Calculated results with some random noise added

approximate HSE06 predicts that F on O's site next to Mg on Al's site in alpha-Al2O3 in R-3c has a transition level above valence band (+1/0) of -0.1 eV.
approximate HSE06 predicts that the H_i-O_i complex in zinc-blende SiGe (an ordered alloy) has a ε(+1/-1) above the valence band maximum of 0.72 eV.
approximate HSE06 gives a nearest-neighbor pair of an O interstitial and Hf on the Si site in α-quartz SiO2 a -1/-2 level relative to the VBM of 4.66 eV.
approximate HSE06 gives Ge on Ga's site next to interstitial N in wurtzite GaN in P63mc an energy of the +1/0 transition above the valence band top of 1.64 eV.
approximate HSE06 predicts that the 1NN complex of an interstitial F atom with F on the C sublattice in 4H-SiC has a transition level above valence band (+1/0) of 2.83 eV.
approximate HSE06 predicts that a nearest-neighbor pair of Si in place of one Ga atom and S replacing an As atom in zinc-blende GaAs has a location of ε(+2/+1) above the valence band edge of 0.93 eV.
approximate HSE06 gives S substituting for Si next to Sb on the Si sublattice in diamond cubic Si in Fd-3m a position of the +1/0 level above the VBM of 1.3 eV.
approximate HSE06 predicts that the nearest-neighbour configuration of Mg at a site normally held by Zn and N on the O sublattice in crystalline InGaZnO4, with Ga and Zn ordered in rows has a 0/-1 level, VBM-referenced of 1.96 eV.
approximate HSE06 gives Ta occupying one Hf site and substitutional Sr on the Hf site side by side in HfO2 in Pca21 (remark: the host may rearrange around Sr_Hf–Ta_Hf(+2); the host may rearrange around Sr_Hf–Ta_Hf(+1)) a +2/+1 ionization level above the VBM of 0.68 eV.
approximate HSE06 gives N on the O sublattice and Hf at a site normally held by Y side by side in bixbyite Y2O3 (remark: at or just beyond a band edge in HSE06) a E(-1/-2) − E_VBM of 5.84 eV.
approximate HSE06 gives the O vacancy in the first coordination shell of an empty O lattice site in Hf0.5Zr0.5O2 in hafnia's polar orthorhombic form, with Hf and Zr in alternate (001) planes a thermodynamic charge transition level (-2/-4) from the valence band of 5.32 eV.
approximate HSE06 predicts that a complex of substitutional Ge on the Al site and an empty Al lattice site at nearest-neighbour separation in wurtzite AlN has a thermodynamic +2/+1 level above the valence band of 0.43 eV.
approximate HSE06 gives barium replacing a zirconium atom in m-ZrO2 (remark: the host may rearrange around Ba_Zr(0)) a 0/-2 charge-state transition energy above the VBM of 1.56 eV.
approximate HSE06 predicts that the C_O-Cl_O pair in β-Ga2O3 in C2/m has a transition level above valence band (+1/-1) of 2.87 eV.